Machine-learning estimates for known or invented materials (not simulated directly):

compound  symmetry  system  method  remark  electron affinity [eV]
(100)-oriented KEuPdO3 surface  C2/m, monoclinic  from the bulk band edges  ML-r2SCAN  -  2.84
(110)-oriented Sr2CaAlN3 surface  P4/mmm, tetragonal  from the bulk band edges  ML-HSE06  -  1.02
(20-1)-oriented Ba8PtSi2O14 surface  C2, monoclinic  from the bulk band edges  ML-r2SCAN  -  0.98
(001)-oriented ordered AlAs0.5P0.5 surface  I-42d, tetragonal  from the bulk band edges  ML-HSE06  -  3.81
(100)-oriented HfO2 surface  Pa-3, cubic  from the bulk band edges  ML-HSE06  -  2.91
Ta2InW2O8  P42/mnm  (100) surface, from the bulk band edges  ML-r2SCAN  -  3.71
(100)-oriented Pt3(BN3)2 surface  Pnnm, orthorhombic  from the bulk band edges  ML-HSE06  -  4.51
(010)-oriented LiGaNbN3 surface  P21, monoclinic  from the bulk band edges  ML-r2SCAN  -  2.55
(010)-oriented SrSiS3 surface  P21/c, monoclinic  from the bulk band edges  ML-HSE06  -  2.21
(10-14)-oriented CaAl2As2O7 surface  R32, rhombohedral  from the bulk band edges  ML-r2SCAN  -  1.66
(201)-oriented Ba2NiGe2O7 surface  P-421m, tetragonal  from the bulk band edges  ML-r2SCAN  -  2.54
(001)-oriented Sr2B2O5 surface  P21/c, monoclinic  from the bulk band edges  ML-r2SCAN  -  0.97
CsBiF4  Pbam  (201) surface, from the bulk band edges  ML-HSE06  -  1.70
(22-3)-oriented C7H4S3 surface  C2/c, monoclinic  from the bulk band edges  ML-HSE06  -  3.09
(010)-oriented beta-Pb3V2O8 surface  -  from the bulk band edges  ML-r2SCAN  -  3.20
(100)-oriented CdBeSi2As4 surface  I-4, tetragonal  from the bulk band edges  ML-HSE06  -  3.63
(100)-oriented K2CrO4 surface  Pnma, orthorhombic  from the bulk band edges  ML-r2SCAN  -  2.84
SrDy2FeO5  P4/mbm  (101) surface, from the bulk band edges  ML-r2SCAN  4f levels left out  1.76
La15GdO24  C2  (31-1) surface, from the bulk band edges  ML-HSE06  -  0.63
(110)-oriented ZnP2 surface  Pna21, orthorhombic  from the bulk band edges  ML-r2SCAN  -  3.47
(001)-oriented Ag2HgSiTe2S2 surface  C2, monoclinic  from the bulk band edges  ML-r²SCAN+rVV10  -  4.46
(100)-oriented Ca2BeWO6 surface  P21/c, monoclinic  from the bulk band edges  ML-r2SCAN  -  2.40
SrMo2O2(P2O7)2  P21/c  (10-2) surface, from the bulk band edges  ML-HSE06  -  5.11
(20-1)-oriented GdB3O6 surface  Cc, monoclinic  from the bulk band edges  ML-r²SCAN+U  -  2.38
(120)-oriented Li2V(NO3)4 surface  P-1, triclinic  from the bulk band edges  ML-r²SCAN+U  -  4.83
(11-3)-oriented Sr3Al4O9 surface  P-1, triclinic  from the bulk band edges  ML-r2SCAN  -  1.47
Sr6AlGa(BO3)6  R-3  (10-11) surface, from the bulk band edges  ML-HSE06  -  0.51
(010)-oriented Fr2Ag2ZrTe4 surface  C222, orthorhombic  from the bulk band edges  ML-HSE06  -  0.70
(301)-oriented RaBeF4 surface  Pnma, orthorhombic  from the bulk band edges  ML-HSE06  -  0.33
(010)-oriented SrSn2S5 surface  Pccn, orthorhombic  from the bulk band edges  ML-HSE06  -  3.83
(101)-oriented chalcopyrite ZnSiSb2 surface  -  from the bulk band edges  ML-HSE06  -  3.36
(10-2)-oriented CaHfSnO5 surface  P-1, triclinic  from the bulk band edges  ML-r2SCAN  -  3.29